Estimates for ideal, clean interfaces

ML-r2SCAN+rVV10 gives Ti₃Al(101̄0) [P6₃/mmc] on a TiSb₂(112) [I4/mcm] substrate a work of interfacial separation of 3.26 J m-2.